Machine-learning estimates, not calculations

ML-estimated r²SCAN+rVV10 run on orthorhombic barium titanate (010) with a trigonal selenium(10-10) overlayer finished: work of separation = 0.34 J m-2
ML-estimated r²SCAN+rVV10 run on rhombohedral RbLaSe2(10-14) with a bcc molybdenum(110) overlayer (remark: this method failed a lab check: work of separation) finished: work of separation = 1.34 J m-2